Approximate values from a learned model (not first-principles results):

When YBi2NpO8 in Cmmm is calculated with ML-DFT (r2SCAN), the static k value is 31.8.
When the interface of zinc oxide with In₀.₃₁₂₅Al₀.₆₈₇₅N (substrate: Al₀.₅Ga₀.₅N(0001)) is calculated with ML-HSE06+SOC (remark: this method failed a lab check), the valence band offset ΔEv (positive if lower in In₀.₃₁₂₅Al₀.₆₈₇₅N) is 0.13 eV.
We ran ML-DFT (r2SCAN) on strontium squarate in I4₁/amd and found that its high-frequency dielectric constant ε∞ is 2.87.
When As on P's site in ZnP4O11 in P-1 is calculated with an ML model of the study of a defect (r²SCAN, against HSE06's band edges) (remark: further charges may be stable), the defect formation energy E_f (EF at midgap, most favorable chemical potentials) is 0.69 eV.